Approximate values from a learned model for known or invented materials:

[ML-r²SCAN+rVV10] amorphous C47Ca5H11Zr37 (2.695 g/cc) (remark: a learned potential made the glass): E-modulus = 203 GPa
[ML-r²SCAN+rVV10] amorphous In0.65Zn0.25Ca0.1O1.325 (remark: a learned potential made the glass): E-modulus = 101 GPa